Surrogate-model predictions for real and hypothetical materials (not calculations).

monolayer HfS2 on ZrSiSe
functional: ML-r²SCAN+rVV10
rigid work of separation: 0.3 J m-2

Ca3YZn3CoPb3 (space group P-1)
functional: ML-r²SCAN, quasi-harmonic to first order
average linear CTE at 300 K (r2SCAN): 17 ×10⁻⁶ K⁻¹